Machine-learning estimates for real and hypothetical materials (not simulated directly):

| Formula | Space group | Theory | Remark | Result |
|---|---|---|---|---|
| amorphous Ta45Bi29La14Si12 oxide | - | ML-r2SCAN+rVV10 | a learned potential made the glass | energy of formation from the elements -2.75 eV atom⁻¹ |
| Sn₃Mg₈Se₁₄ | #13 | ML-HSE06 | - | predicted bandgap 1.14 eV |